Machine-learning estimates for known or invented materials (not first-principles results):

Calculations on Na7Ge3Te7 (P-1, #2) with ML-r2SCAN+rVV10 yield a cohesive energy Ec of 2.95 eV atom⁻¹.
With ML-r2SCAN, we obtain for rubidium strontium uranium oxide (Rb2Sr2UO6) (C2/m, #12) a cohesive energy Ec of 5.39 eV atom⁻¹.
With ML-r2SCAN, we obtain for Sm4Lu2PdPt2O15 (P-42m) a cohesive energy Ec of 6.12 eV atom⁻¹.
With ML-r2SCAN, we obtain for CaSr2Li2K2Si2N6 (P1, #1) a cohesive energy Ec of 4.16 eV atom⁻¹.
Calculations on KPb4GdTh6Cl36 (P1) with ML-r2SCAN+rVV10 yield a cohesive energy Ec of 4.40 eV atom⁻¹.
Calculations on Ni6Ga2Li8Ge4O23 (C2221, #20) with ML-r2SCAN yield a cohesive energy Ec of 4.72 eV atom⁻¹.
Calculations on the Rh-Pd-Pt-In compound RhPd2PtIn4 (R-3m, #166) with ML-r2SCAN yield a cohesive energy Ec of 4.14 eV atom⁻¹.
With ML-r2SCAN, we obtain for the Hf-Mg-Os-Pt compound HfMg3Os2Pt (P4/nbm, #125) a cohesive energy Ec of 5.13 eV atom⁻¹.